Formula & Functional & Remark & Unrelaxed work of separation [J/m²] \\
\hline
Ni$_3$In gate on amorphous HfO$_2$ & ML-r2SCAN meta-GGA & a learned potential made the glass & 1.0 \\
Cr3Lu on amorphous Al2O3 & ML-r2SCAN meta-GGA & a learned potential made the glass & 3.1 \\